ML-r²SCAN gives Ga2PtY (Cmcm) a second-order elastic constant C33 of 175 GPa.
ML-r2SCAN+rVV10 predicts that K5Pb2S5 (C2/m) has an intensity reflection coefficient at 650 nm of 16.4 %.